ML-estimated band gap of IrSn3As3 is 0.00 eV at RT.
ML-estimated band gap of Na4Hg(GeSe3)2 is 2.48 eV at RT.
ML-estimated low-frequency dielectric constant of Ba2NiGe2O7 is 9.4 at RT.
ML-estimated thermal expansion coefficient of P21/c Ba3O4 is 19.0 10⁻⁶/K at RT.
ML-estimated elastic constant C44 of Tl3AsO3 (R3m) is 12 GPa at RT.
ML-estimated Debye temperature of EuCoGe2 is 290 K at RT.
ML-estimated room-temperature thermal conductivity of SbTm3S6 (P21/m) is 0.0091 W/(cm K) at RT.
ML-estimated resistivity ρ of Co2AgS4 is 360 μΩ-cm at RT.